- melt-quenched amorphous SiBYAlOxNy (Si:B:Y:Al = 51:29:12:8, O:N = 80:20): ML-r2SCAN+rVV10 (remark: a learned potential made the glass) ΔEf -2.56 eV/atom
- melt-quenched amorphous Al0.61Mg0.32Si0.07O1.375: ML-r2SCAN+rVV10 (remark: a learned potential made the glass) ΔEf -3.13 eV/atom
- amorphous Al79Si15Ti6 oxide: ML-r2SCAN+rVV10 (remark: a learned potential made the glass) ΔEf -3.18 eV/atom
- melt-quenched amorphous HfTiOxNy (Hf:Ti = 56:44, O:N = 86:14): ML-r2SCAN+rVV10 (remark: a learned potential made the glass) ΔEf -3.26 eV/atom
- melt-quenched amorphous Nb0.41Al0.34Hf0.25O2.035: ML-r2SCAN+rVV10 (remark: a learned potential made the glass) ΔEf -3.18 eV/atom
- melt-quenched amorphous Ti0.87Zr0.08Si0.05O2: ML-r2SCAN+rVV10 (remark: a learned potential made the glass) ΔEf -3.31 eV/atom
- amorphous Y46Zr40Al14 oxide: ML-r2SCAN+rVV10 (remark: a learned potential made the glass) ΔEf -3.70 eV/atom
- amorphous Zr46Al30Y24 oxide: ML-r2SCAN+rVV10 (remark: a learned potential made the glass) ΔEf -3.60 eV/atom
- melt-quenched amorphous Si0.72Y0.25Ca0.03O1.845: ML-r2SCAN+rVV10 (remark: a learned potential made the glass) ΔEf -3.20 eV/atom
- melt-quenched amorphous Ag22Ga18Se60: ML-r2SCAN+rVV10 (remark: a learned potential made the glass) ΔEf -0.26 eV/atom
- melt-quenched amorphous C71H19O5Si5 (mass density 1.950 g cm⁻³): ML-r2SCAN+rVV10 (remark: a learned potential made the glass) ΔEf 0.13 eV/atom
- amorphous Fe66B23Ta11: ML-r2SCAN (remark: a learned potential made the glass) ΔEf 0.00 eV/atom
- melt-quenched amorphous Sn0.45In0.3Zn0.16Ga0.09O1.645: ML-r2SCAN+rVV10 (remark: a learned potential made the glass) ΔEf -1.76 eV/atom
- melt-quenched amorphous Bi0.65Sn0.19Ge0.16O1.675: ML-r2SCAN+rVV10 (remark: a learned potential made the glass) ΔEf -1.50 eV/atom
- melt-quenched amorphous Sb3Se32Te65: ML-r2SCAN+rVV10 (remark: a learned potential made the glass) ΔEf 0.09 eV/atom
- melt-quenched amorphous Zn0.72In0.19Bi0.09O1.14: ML-r2SCAN+rVV10 (remark: a learned potential made the glass) ΔEf -1.57 eV/atom
- a-B11Fe65Ta24: ML-r2SCAN (remark: a learned potential made the glass) ΔEf 0.08 eV/atom
- a-In71Si29: ML-r2SCAN (remark: a learned potential made the glass) ΔEf 0.14 eV/atom
- melt-quenched amorphous Ti0.83Bi0.11W0.06O2.005: ML-r2SCAN+rVV10 (remark: a learned potential made the glass) ΔEf -3.05 eV/atom
- amorphous Si58Ga42 oxynitride with 65% N: ML-r2SCAN+rVV10 (remark: a learned potential made the glass) ΔEf -1.41 eV/atom
- melt-quenched amorphous Sn0.64Ca0.2B0.16O1.72: ML-r2SCAN+rVV10 (remark: a learned potential made the glass) ΔEf -2.10 eV/atom
- melt-quenched amorphous Ta0.6Bi0.25Si0.15O2.175: ML-r2SCAN+rVV10 (remark: a learned potential made the glass) ΔEf -2.70 eV/atom
- melt-quenched amorphous Si0.42Ba0.31Al0.27O1.555: ML-r2SCAN+rVV10 (remark: a learned potential made the glass) ΔEf -3.20 eV/atom
- melt-quenched amorphous Ge31P19S20Se30: ML-r2SCAN+rVV10 (remark: a learned potential made the glass) ΔEf -0.11 eV/atom
- a-B9Co10Fe81: ML-r2SCAN (remark: a learned potential made the glass) ΔEf 0.08 eV/atom
- melt-quenched amorphous As34K35S15Te16: ML-r2SCAN+rVV10 (remark: a learned potential made the glass) ΔEf -0.51 eV/atom
- amorphous Zn81In11Cu8 oxide: ML-r2SCAN+rVV10 (remark: a learned potential made the glass) ΔEf -1.54 eV/atom
- amorphous Zr47Ti33Ta12Nb8 oxide: ML-r2SCAN+rVV10 (remark: a learned potential made the glass) ΔEf -3.40 eV/atom
- melt-quenched amorphous Ta0.47Hf0.34W0.19O2.425: ML-r2SCAN+rVV10 (remark: a learned potential made the glass) ΔEf -3.04 eV/atom
- amorphous Al58Si35Hf7 oxide: ML-r2SCAN+rVV10 (remark: a learned potential made the glass) ΔEf -3.14 eV/atom
- amorphous Ni53Ta47: ML-r2SCAN (remark: a learned potential made the glass) ΔEf -0.09 eV/atom
- melt-quenched amorphous Ir18Si45W37: ML-r2SCAN (remark: a learned potential made the glass) ΔEf -0.03 eV/atom